A fitted model's guesses for real and hypothetical materials (not first-principles results)

[ML-r2SCAN+rVV10] Al0.59Hf0.41O0.682N0.682 glass (remark: a learned potential made the glass): density = 6.5 g/cm³